Surrogate-model predictions for possibly hypothetical materials.

| crystal | functional | remark | n-type Schottky barrier [eV] |
|---|---|---|---|
| Cu2GeTe3 (101) [Imm2]/TiO2 (110) [P42/mnm] contact, fit 4 | ML-r2SCAN+rVV10 with HSE06 band edges | this method failed a lab check | 0.47 |
| RuO2 (100) [P42/mnm]/V2Se9 (110) [C2/c] contact | ML-r2SCAN+rVV10 with HSE06 band edges | this method failed a lab check | 0.94 |
| YSi2 (001) [I41/amd]/Si (111) [Fd-3m] contact | ML-r2SCAN+rVV10 with HSE06 band edges | this method failed a lab check | 0.47 |
| ScAs (100) [Fm-3m]/CuPN2 (110) [I-42d] contact | ML-r2SCAN+rVV10 with HSE06 band edges | this method failed a lab check | 1.97 |